Approximate values: calculated results with some random noise added.

The value we adopt for the approximate hybrid DFT (HSE06) metastable transition level below conduction band (+1/0) of a pair made of the H interstitial and a Ge-for-Si substitution in β-Si₃N₄ is about 2.2 eV.
Within the approximate hybrid DFT (HSE06) approximation, the top of the highest hop in which the guest moves for V(In)-mediated Hf(In) diffusion in zinc-blende InP (q = -2) takes the value about 1.6 eV.
The table lists the approximate DFT (r2SCAN) unrelaxed work of separation for Pt3Hf on amorphous ZrO2 (remark: a learned potential made the glass) as about 2.0 J/m².
We consider the Si-doped Ir Σ5(310) GB (interstitial site 1), for which the approximate r2SCAN (Ansatz, on a learned potential's structure, mesh ang: 32) segregation energy per defect is about -2.06 eV.
For the top of the highest hop in which the guest moves of V(O)-mediated C(O) diffusion in α-quartz GeO₂ (q = -2), approximate DFT (r2SCAN) yields about 2.6 eV.
[approximate DFT (r2SCAN)] The unrelaxed work of separation for crystalline W₃Ir in contact with a-HfSiO₄, interfacial oxygen 4.5 nm⁻² (remark: a learned potential made the glass) is about 1.75 J/m².
As for V(C)-mediated N(C) diffusion in 3C-SiC (q = +2, unpaired electrons: 1), the top of the highest hop in which the guest moves with approximate hybrid DFT (HSE06) comes out at about 4.5 eV.
Property: binding energy (positive if they attract) (between neutral defects); system: a vacancy of Hf next to interstitial H in HfSiO4 (I41/amd); approximate hybrid DFT (HSE06) value: 6.08 eV.
With the approximate hybrid DFT (HSE06) functional, the migration barrier (within the (0 0 1) plane) for Pt interstitial migration in hexagonal La₂O₃ (q = 0) works out to 1.1 eV.
We consider Ge vacancy in α-quartz GeO2 (P3121) (remark: v_Ge(-4) may not be converged; v_Ge can rearrange into a lower defect), for which the approximate hybrid DFT (HSE06) metastable transition level below conduction band (-3/-4) is 1.05 eV.
Using approximate HSE06 + spin-orbit coupling (Ansatz), we find that the segregation energy from the bulk for Al for Si in plane 2 (site 3, with 4 Si as neighbours) at a contact of amorphous Ni0.50Si0.50 on Si, sample 4 is -0.14 eV.
According to approximate hybrid DFT (HSE06), the energy relative to the main interface site (in place of As, in the interior of GaAs) for substitutional O on the As site at the Al₀.₅Ga₀.₅As/GaAs(001) interface (1.56×10¹⁴ cm⁻²) equals about 1.05 eV.
